| Crystal | Theory | Remark | Work of separation per unit area [J m⁻²] |
|---|---|---|---|
| tetragonal CuMnAs(001) grown on orthorhombic GeS(001) | ML-r2SCAN+rVV10 | this method failed a lab check | 1.60 |
| Pm-3m Na3OCl(110) on P21/c TaON(100) | ML-r2SCAN+rVV10 | this method failed a lab check | 0.66 |
| cubic AgI(111)B grown on cubic ScNiSb(110), fit 2 | ML-r2SCAN+rVV10 | this method failed a lab check | 1.28 |
| orthorhombic GeF2(011) grown on orthorhombic La3TaO7(001) | ML-r2SCAN+rVV10 | this method failed a lab check | 1.37 |
| hexagonal Ta5N6(0001) grown on monoclinic SrGa4O7(100) | ML-r2SCAN+rVV10 | this method failed a lab check | 2.99 |
| tetragonal NbAs(103) grown on monoclinic Y2SiO5(20-1) | ML-r2SCAN+rVV10 | this method failed a lab check | 0.92 |
| tetragonal ZrO2(001) grown on orthorhombic Sc2S3(001) | ML-r2SCAN+rVV10 | this method failed a lab check | 1.06 |
| cubic ScS(100) grown on orthorhombic Sb2Se3(101) | ML-r2SCAN+rVV10 | this method failed a lab check | 0.82 |
| hexagonal WC(11-20) grown on cubic ZrRu(111) | ML-r2SCAN+rVV10 | this method failed a lab check | 5.02 |
| orthorhombic PtO2(110) grown on rhombohedral LaCuO2(01-12) | ML-r2SCAN+rVV10 | this method failed a lab check | 1.81 |
| hexagonal WC(10-10) grown on rhombohedral KLaO2(0001), fit 2 | ML-r2SCAN+rVV10 | this method failed a lab check | 0.54 |
| monoclinic SrBi2O4(100) grown on cubic Ge(100) | ML-r2SCAN+rVV10 | this method failed a lab check | 0.56 |
| monoclinic As2Te3(100) grown on cubic ZnFe2O4(100) | ML-r2SCAN+rVV10 | this method failed a lab check | 0.63 |
| Cmcm InBr(111) on P63/mmc NbPt2(0001) | ML-r2SCAN+rVV10 | this method failed a lab check | 1.45 |
| Pnma GdScO3(001) on I-4 Cu2ZnSnS4(001) | ML-r2SCAN+rVV10 | this method failed a lab check | 1.18 |
| cubic YN(100) grown on tetragonal Tb2O2Te(102), fit 2 | ML-r2SCAN+rVV10 | this method failed a lab check | 0.99 |
| Cmcm LaRh(010) on I4/mmm Ba4Sb2O(001) | ML-r2SCAN+rVV10 | this method failed a lab check | 0.74 |
| P63mc InN(11-20) on I-42d ZnGeP2(101) | ML-r2SCAN+rVV10 | this method failed a lab check | 1.52 |
| Fm-3m SrCl2(111) on Pnma SrTa2O6(100) | ML-r2SCAN+rVV10 | this method failed a lab check | 0.76 |
| cubic InTe(110) grown on cubic Cu3NbS4(110), fit 2 | ML-r2SCAN+rVV10 | this method failed a lab check | 0.66 |
| Fm-3m ScN(100) on Pm-3m ZrRh3(100) | ML-r2SCAN+rVV10 | this method failed a lab check | 2.52 |
| trigonal CaMg2N2(0001) grown on tetragonal CuGaS2(101) | ML-r2SCAN+rVV10 | this method failed a lab check | 0.96 |
| P42/mnm MoO2(100) on P63/mmc LiO(11-20) | ML-r2SCAN+rVV10 | this method failed a lab check | 1.90 |
| cubic CaF2(111) grown on trigonal CaSb2O6(10-11) | ML-r2SCAN+rVV10 | this method failed a lab check | 0.90 |
| rhombohedral AlF3(01-12) grown on hexagonal LiPd(10-11), fit 4 | ML-r2SCAN+rVV10 | this method failed a lab check | 1.14 |
| rhombohedral MgB9N(0001) grown on rhombohedral Ga2O3(0001), fit 3 | ML-r2SCAN+rVV10 | this method failed a lab check | 1.91 |
| hexagonal NiSb(10-10) grown on cubic PrMg2(100) | ML-r2SCAN+rVV10 | this method failed a lab check | 2.19 |
| cubic YPd3(110) grown on cubic CaO(100) | ML-r2SCAN+rVV10 | this method failed a lab check | 1.37 |
| cubic Cu(100) grown on orthorhombic Pd3S(001) | ML-r2SCAN+rVV10 | this method failed a lab check | 2.90 |
| tetragonal TaNi2(110) grown on tetragonal Mo5Si3(101) | ML-r2SCAN+rVV10 | this method failed a lab check | 4.73 |
| tetragonal CdSnP2(110) grown on trigonal BaMg2As2(0001) | ML-r2SCAN+rVV10 | this method failed a lab check | 0.88 |
| Cmcm TaB(010) on Fd-3m Ge(110), fit 2 | ML-r2SCAN+rVV10 | this method failed a lab check | 3.80 |